# Machine-learning estimates

At the ML-r2SCAN+rVV10 level, the (10-17) face of strontium vanadium sulfide (Sr3V2S8) [R-3m, #166] shows an E_vac − E_VBM of 5.65 eV.
At the ML-r2SCAN+rVV10 level, the DyAl2PBr6(1 0 0) surface [P2_1, #4] (remark: 4f levels left out) shows an E_vac − E_VBM of 6.77 eV.
At the ML-r2SCAN+rVV10 level, the (112) surface of Cd2Sb2AsCl [C2/c] shows an E_vac − E_VBM of 5.11 eV.
At the ML-DFT-r2SCAN level, the (10-12) surface of AgBiS2 [P63mc] shows an E_vac − E_VBM of 5.09 eV.
At the ML-r2SCAN+rVV10 level, the (0 0 1) face of zirconium titanium oxide (ZrTiO4) [I4_1/a, #88] shows an E_vac − E_VBM of 7.87 eV.
At the ML-DFT-r2SCAN level, the (1 3 0) face of magnesium zinc arsenide (Mg2ZnAs2) [Cmc2_1, #36] shows an E_vac − E_VBM of 4.31 eV.
According to ML-r2SCAN+rVV10, the (1 0 0) face of lutetium hafnium telluride (Lu2HfTe5) [C2/m, #12] has an E_vac − E_VBM of 5.36 eV.
At the ML-DFT-r2SCAN level, the (133) surface of Rb2AgVTe4 [Fddd] shows an E_vac − E_VBM of 4.33 eV.